A fitted model's guesses for known or invented materials (not simulated directly).

## Cu₃Au(111)/1L-SnS₂
ML-r²SCAN+rVV10 results
unrelaxed work of separation: 1.33 J/m²

## ZrTe₂/1L-ZrSe₃
ML-r²SCAN+rVV10 results
unrelaxed work of separation: 0.28 J/m²

## Ti(0001)/1L-SnS
ML-r²SCAN+rVV10 results
unrelaxed work of separation: 4.99 J/m²

## Sn(100)/1L-MoSi₂N₄
ML-r²SCAN+rVV10 results
unrelaxed work of separation: 0.32 J/m²

## monolayer BiOBr on ZrTe2
ML-r²SCAN+rVV10 results
unrelaxed work of separation: 0.21 J/m²

## Os(10-10)/1L-SnSe₂
ML-r²SCAN+rVV10 results
unrelaxed work of separation: 5.81 J/m²

## Nb₂CS₂/1L-PtS₂
ML-r²SCAN+rVV10 results
unrelaxed work of separation: 0.29 J/m²

## HfTe₂/1L-GaS
ML-r²SCAN+rVV10 results
unrelaxed work of separation: 0.22 J/m²

## monolayer BiOI on TaN(110)
ML-r²SCAN+rVV10 results
unrelaxed work of separation: 1.20 J/m²

## monolayer antimonene on Pt(100)
ML-r²SCAN+rVV10 results
unrelaxed work of separation: 2.43 J/m²

## HfN(100)/1L-α-In₂Se₃ (octahedral In down)
ML-r²SCAN+rVV10 results
unrelaxed work of separation: 2.49 J/m²

## TiS₂/1L-SnS
ML-r²SCAN+rVV10 results
unrelaxed work of separation: 0.40 J/m²

## monolayer InSe on Cu(110)
ML-r²SCAN+rVV10 results
unrelaxed work of separation: 0.86 J/m²

## TaS₂/1L-TiS₃
ML-r²SCAN+rVV10 results
unrelaxed work of separation: 0.30 J/m²

## TiSe₂/1L-MoSSe (S side down)
ML-r²SCAN+rVV10 results
unrelaxed work of separation: 0.28 J/m²

## monolayer Sb2Te3 on Zn(0001)
ML-r²SCAN+rVV10 results
unrelaxed work of separation: 0.49 J/m²

## HfTe₂/1L-GaTe
ML-r²SCAN+rVV10 results
unrelaxed work of separation: 0.23 J/m²

## As(0001)/1L-ZrNCl
ML-r²SCAN+rVV10 results
unrelaxed work of separation: 0.22 J/m²

## Hf(0001)/1L-WSSe (S side down)
ML-r²SCAN+rVV10 results
unrelaxed work of separation: 2.71 J/m²

## Co(10-10)/1L-Bi₂Se₃
ML-r²SCAN+rVV10 results
unrelaxed work of separation: 3.24 J/m²

## TiC(100)/1L-WSi₂N₄
ML-r²SCAN+rVV10 results
unrelaxed work of separation: 0.40 J/m²

## TiSe₂/1L-PdS₂
ML-r²SCAN+rVV10 results
unrelaxed work of separation: 0.28 J/m²

## Re(0001)/1L-MoTe₂
ML-r²SCAN+rVV10 results
unrelaxed work of separation: 1.42 J/m²

## ZrN(100)/1L-ZrS₃
ML-r²SCAN+rVV10 results
unrelaxed work of separation: 2.98 J/m²